At the ML-r²SCAN level, the (112) facet of zirconium monogermanide [No. 141] shows an electron work function of 4.16 eV. According to ML-r²SCAN, the (01-18) facet of NbZr2 [No. 166] has an electron work function of 3.74 eV. At the ML-r²SCAN level, the (211) surface of MnGa4Sn2Pt [Fm-3m] shows an electron work function of 4.36 eV. According to ML-rev-vdW-DF2, the (01-12) facet of Ba3Y3ScSe8 [No. 166] has an electron work function of 2.58 eV. At the ML-r²SCAN level, the (10-10) facet of Ca3Mg [No. 164] shows an electron work function of 2.90 eV. According to ML-PBEsol, the (10-12) facet of Sc2InZn [No. 194] has an electron work function of 3.64 eV. According to ML-r²SCAN, the (120) facet of PdPt7Se8 [No. 81] has an electron work function of 5.36 eV. At the ML-r²SCAN level, the (011) facet of KCu2Mg3 [No. 63] shows an electron work function of 2.72 eV.